Values estimated by a neural network for materials that may not exist

At the ML-r2SCAN meta-GGA level, the (0 1 0) facet of CoF4Pb (Cmc21) shows a surface energy of 0.39 J/m².

At the ML-r2SCAN+U level, Sr15BeCo8Ta8O48 (P1) shows an estimated band gap of 2.03 eV.

According to ML-r2SCAN+rVV10 with HSE06 band edges, an Al vacancy defect (v_Al) in Al2HfSe5 (Pnma) (in the growth environment that most promotes this defect) (remark: further charges may be stable) has a formation energy with Fermi level in mid gap of 1.20 eV.

According to ML-r2SCAN+rVV10 with HSE06 band edges, MoSSe monolayer (Se side down)/Ir(110) (remark: this method failed a lab check) has an electron barrier of 0.99 eV.